According to ML-r2SCAN, the V_O^{0} defect in Ba6O8U (space group P-1) (under oxygen-rich conditions) has an E_f of 6.3 eV. According to ML-r2SCAN+rVV10, the V_Ca^{0} defect in Ba3Ca2Sb4 (space group I-4m2) (under calcium-rich conditions) has an E_f of 3.6 eV. According to ML-r2SCAN, a neutral Si vacancy in Ce5Gd10Si8Ge4 (space group Pnma) (Si-rich) has an E_f of 2.3 eV. According to ML-r2SCAN, the V_S^{0} defect in HfLi2MgS4 (space group I-4m2) (under sulfur-rich conditions) has an E_f of 3.4 eV. According to ML-r2SCAN, the V_Pt^{0} defect in CoGa2O6Pt (space group I41/acd) (under platinum-rich conditions) has an E_f of 4.4 eV. At the ML-r2SCAN+U level, the V_O^{0} defect in CuO16Tc3Ti5 (space group Cmc21) (under oxygen-rich conditions) shows an E_f of 4.0 eV. At the ML-r2SCAN+rVV10 level, a neutral S vacancy in In5As3S3 (space group Cm) (S-rich) shows an E_f of 2.0 eV. At the ML-r2SCAN level, the V_Co^{0} defect in BCo2Ta (space group P21/c) (under cobalt-rich conditions) shows an E_f of 2.1 eV. At the ML-r2SCAN level, the V_Ge^{0} defect in GeLaPd4 (space group Cmmm) (under germanium-rich conditions) shows an E_f of 2.1 eV. According to ML-r2SCAN, the Vac_Nb^{0} defect in Ga3Nb4V (space group I4/mcm) (under niobium-rich conditions) has an E_f of 2.7 eV. According to ML-r2SCAN, the V_Y^{0} defect in LaN3Y2 (space group P61) (under yttrium-rich conditions) has an E_f of 7.9 eV. According to ML-r2SCAN, the V_O^{0} defect in Nb2O7Sr2 (space group C2/c) (under oxygen-rich conditions) has an E_f of 5.9 eV.